# Values estimated by a neural network for real and hypothetical materials

HfNi2Ga on α-Ga2O3(0001) | ML-r²SCAN with HSE06 band edges (remark: this method failed a lab check) | electron barrier height: 0.14 eV
LaTmSe3 in Cmcm, La and Tm on each other's sites, charge: 0 | ML-r²SCAN+rVV10 | ΔE for site exchange of a nearby atom pair: 1.25 eV